Surrogate-model predictions

| Compound | System | Functional | Remark | (+1/0) CTL above the VBM [eV] |
|---|---|---|---|---|
| monoclinic HfO₂ | titanium replacing hafnium next to copper at an interstitial site | ML-predicted HSE | shallow levels aren't counted | 3.34 |